Machine-learning estimates, not calculations

Ti(0001)/Ni2B(112) (CuAl2 structure) interface
functional: surrogate r²SCAN+rVV10
remark: this method has passed no lab check, and failed one on pairs that react
interface separation energy: 5.24 J m-2

Rh(001) on Mg-ended MgB2(0001) (aluminium diboride structure)
functional: surrogate r²SCAN+rVV10
remark: this method has passed no lab check, and failed one on pairs that react
interface separation energy: 4.33 J m-2

cubic Ir(100) deposited on hexagonal Na3Sb(10-10)
functional: surrogate r²SCAN+rVV10
remark: this method failed a lab check: work of separation
work of separation per unit area: 1.83 J m-2

hexagonal YB2(11-20) deposited on cubic SnTe(111)
functional: surrogate r²SCAN+rVV10
remark: this method failed a lab check: work of separation
work of separation per unit area: 1.56 J m-2

tetragonal VNi3(001) deposited on tetragonal CdSiAs2(110)
functional: surrogate r²SCAN+rVV10
remark: this method failed a lab check: work of separation
work of separation per unit area: 2.88 J m-2

cubic Pd(110) deposited on cubic PrHg(100)
functional: surrogate r²SCAN+rVV10
work of separation per unit area: 4.62 J m-2

Cu(001) on Ti-ended Ti5Si3(0001) (Mn5Si3 structure)
functional: surrogate r²SCAN+rVV10
remark: this method has passed no lab check, and failed one on pairs that react
interface separation energy: 3.61 J m-2

Fm-3m Pd(110) on C2/m Pt3Si(10-1)
functional: surrogate r²SCAN+rVV10
work of separation per unit area: 3.66 J m-2

cubic HoTe(100) deposited on tetragonal K2PtCl4(001)
functional: surrogate r²SCAN+rVV10
remark: this method failed a lab check: work of separation
work of separation per unit area: 0.39 J m-2

rhombohedral TeO3(01-12) deposited on orthorhombic Zn2PN3(100)
functional: surrogate r²SCAN+rVV10
work of separation per unit area: 2.22 J m-2

cubic NbIr3(110) deposited on cubic GaAs(100)
functional: surrogate r²SCAN+rVV10
remark: this method failed a lab check: work of separation
work of separation per unit area: 3.33 J m-2

cubic La(100) deposited on orthorhombic Bi2GeO5(100)
functional: surrogate r²SCAN+rVV10
remark: this method failed a lab check: work of separation
work of separation per unit area: 3.51 J m-2

cubic YB6(111) deposited on trigonal HfTe2(0001)
functional: surrogate r²SCAN+rVV10
work of separation per unit area: 0.49 J m-2

cubic SiGe(110) deposited on monoclinic Ca3WO6(001)
functional: surrogate r²SCAN+rVV10
work of separation per unit area: 1.36 J m-2

hexagonal PtSn(10-10) deposited on monoclinic ZrTe3(10-1)
functional: surrogate r²SCAN+rVV10
work of separation per unit area: 0.91 J m-2

tetragonal YB4(100) deposited on cubic Fe(100)
functional: surrogate r²SCAN+rVV10
work of separation per unit area: 2.3 J m-2

cubic ZrIr3(100) deposited on tetragonal KrF2(101)
functional: surrogate r²SCAN+rVV10
remark: this method failed a lab check: work of separation
work of separation per unit area: 4.74 J m-2

cubic VIr3(111) deposited on hexagonal YB2(10-11)
functional: surrogate r²SCAN+rVV10
work of separation per unit area: 4.06 J m-2

tetragonal Y2BiO2(101) deposited on hexagonal YSi2(11-20)
functional: surrogate r²SCAN+rVV10
work of separation per unit area: 1.2 J m-2

cubic BeTe(111)A deposited on cubic Li3Sb(111)
functional: surrogate r²SCAN+rVV10
work of separation per unit area: 0.86 J m-2

cubic In2O3(110) deposited on monoclinic ZnWO4(110)
functional: surrogate r²SCAN+rVV10
work of separation per unit area: 1.59 J m-2

monoclinic Pd7Se2(001) deposited on cubic KMgF3(100)
functional: surrogate r²SCAN+rVV10
remark: this method failed a lab check: work of separation
work of separation per unit area: 0.5 J m-2

monoclinic Sr2Ru3O10(10-1) deposited on cubic Si(110)
functional: surrogate r²SCAN+rVV10
remark: this method failed a lab check: work of separation
work of separation per unit area: 3.42 J m-2

rhombohedral RbTmS2(0001) deposited on orthorhombic Cs2S3(110)
functional: surrogate r²SCAN+rVV10
work of separation per unit area: 0.5 J m-2

tetragonal TaP(001) deposited on trigonal GaPO4(10-12)
functional: surrogate r²SCAN+rVV10
remark: this method failed a lab check: work of separation
work of separation per unit area: 3.25 J m-2

W(110) [Im-3m] deposited on cubic TmAu(111)
functional: surrogate r²SCAN+rVV10
work of separation per unit area: 3.22 J m-2

rhombohedral TlBiTe2(10-14) deposited on cubic KBr(100)
functional: surrogate r²SCAN+rVV10
work of separation per unit area: 0.38 J m-2

tetragonal MnIr(110) deposited on cubic GaAs(110)
functional: surrogate r²SCAN+rVV10
remark: this method failed a lab check: work of separation
work of separation per unit area: 2.61 J m-2

R-3m RbTmO2(10-14) on R-3 Y6WO12(11-20)
functional: surrogate r²SCAN+rVV10
work of separation per unit area: 1.12 J m-2

orthorhombic Cu2SnTe3(101) deposited on trigonal CaI2(0001)
functional: surrogate r²SCAN+rVV10
remark: this method failed a lab check: work of separation
work of separation per unit area: 0.19 J m-2

tetragonal ZrH2(101) deposited on cubic ZrIr3(100)
functional: surrogate r²SCAN+rVV10
work of separation per unit area: 4.03 J m-2

P42/mnm TaO2(100) on R3m MoS2(0001)
functional: surrogate r²SCAN+rVV10
remark: this method failed a lab check: work of separation
work of separation per unit area: 0.3 J m-2